Estimates, from a fitted model

Columns: ML-estimated modulus of compression [GPa]; ML-estimated formation enthalpy [eV/atom]
VCuO$_{2}$ 154 -1.87
ZrSb 95 -0.90
Zn$_{13}$Bi$_{10}$ 45.1 -0.02
Ga$_{0.28}$Er$_{1.72}$Se$_{0.3}$ 59 -0.69
monoclinic Mg$_{0.01}$Co$_{0.99}$GeO$_{3}$ (C2/c) 131 -1.72
Ni$_{0.29}$Ta$_{0.71}$ 225 -0.16
Ba4Ga2Te7 26.8 -1.43
Ba$_{0.02}$Ca$_{0.99}$Sn$_{1.01}$Fe$_{0.01}$Si$_{0.98}$O$_{5}$ 119 -2.84
Cd4Mo 58 0.21
VO2F 31.5 -2.50
K$_{2}$TiGe$_{2}$O$_{7}$ 67 -2.39
AlSiMo 175 -0.44
tetragonal LaCuAs$_{2}$ (P4/nmm) 86 -0.93
Zr$_{0.88}$Hf$_{0.12}$C$_{0.96}$ 224 -1.07
ZnTeMo3Se3S3 66 -0.73
SrICl 30.7 -2.44
TbSeBr 27.6 -2.14
Bi2SeI 37.5 -0.30
hexagonal Y$_{10}$Cd$_{2.37}$Ir$_{1.63}$ (P6$_{3}$/mmc) 59 -0.41
Fe$_{0.32}$Ga$_{0.68}$PO$_{4}$ 69 -2.35
KEr 10.9 0.13
Re$_{2}$B 402 -0.23
EuCoSi$_{3}$ 95 -0.58
CSe 6.6 0.64
PbPtF$_{6}$ 51 -1.88
SrCa$_{7}$O$_{8}$ 110 -3.27
In$_{6}$Hg$_{3}$OsS$_{14}$ 60 -0.56
La2O2(ReO3) 136 -3.08
ZnP 80 -0.30
cubic Nb$_{2.95}$Ir$_{0.05}$Ga$_{0.9}$ (Pm-3n) 187 -0.21
Eu$_{0.9}$TeGe$_{0.1}$ 38.9 -1.77
Zn$_{0.86}$Mn$_{0.14}$Se 62 -0.85